About these data: all values are estimated by a machine-learned model of the named method and are neither calculated nor measured. Some random noise has been added.

With ML-predicted r2SCAN, the relaxed work of adhesion for the Pd(001)/Sr-terminated SrSnO3(010) stack with chlorine at a coverage of 0.44 ML between the layers (remark: not checked against measurements) is 0.43 J/m².
As for Rh(111) on LiGaO2(010) with 11.2 atoms/nm² of boron trapped beneath the film (remark: not checked against measurements), the relaxed work of separation (impurity left on the energetically preferred surface) with ML-predicted r2SCAN comes out at 2.4 J/m².
With exchange and correlation described by ML-predicted r2SCAN, the segregation energy for the Sc_i defect at the plane of contact between LaCu2 (relaxed from COD 1524225) and Si(100) (remark: an idealized interface) is about -2.9 eV.
With ML-predicted HSE06, the E<sub>bind</sub> for neutral defects (positive if bound) for a complex of Pd at an interstitial site and C at an interstitial site in quartz (SiO<sub>2</sub>) (P3<sub>2</sub>21) is about 4.25 eV.
At the ML-predicted HSE06 level, the complex binding energy (energy cost of separating the pair) for neutral pair from neutral constituents for the zinc interstitial adjacent to substitutional nickel on the strontium site (Znᵢ–Ni_Sr) in tetragonal strontium titanate is 3.0 eV.
[ML-predicted HSE06] The pair binding energy for neutral defects (energy released on pairing) for the H–Cl complex (H_{O}–Cl_{i}) in theta-aluminium oxide is 3.84 eV.
The ML-predicted HSE06 functional places the neutral-interstitial binding energy for silicon (Si) containing hafnium at an interstitial site attached to a vacancy whose nearest neighbours include three Mg at 1.9 eV.
Estimated interstitial binding energy (relative to the existing neutral cluster and a distant neutral interstitial, positive if bound) for Si containing aluminum at an interstitial site attached to a vacancy with three Bi on neighbouring lattice sites (ML-predicted HSE06): 3.0 eV.
Here the film-substrate work of separation (including relaxation, with the impurity remaining on the surface where it is more stable) for the In(101)/ZrSi2(001) interface after the addition of chromium at a coverage of 0.55 ML (remark: not checked against measurements) is given by ML-predicted r2SCAN as about 1.58 J/m².
We report the ML-predicted HSE06 binding energy (positive if they attract) (between neutral defects) for a Cl interstitial complexed with a Ru interstitial in diamond-cubic Ge (Fd-3m, #227) as about 0.2 eV.
ML-predicted HSE06 predicts the binding energy (positive if they attract) (between neutral defects) for the nitrogen–iron complex (N_{As}–Fe_{Ga}) in cubic gallium monoarsenide to be 0.5 eV.
The relaxed adhesion energy (work per area to split the interface, minimized over which surface keeps the impurity) that ML-predicted r2SCAN assigns to a layer of Zn(0001) on a substrate of W-terminated WC(0001) with titanium at 0.78 monolayer coverage sandwiched between them (remark: not checked against measurements) is 2.6 J/m².
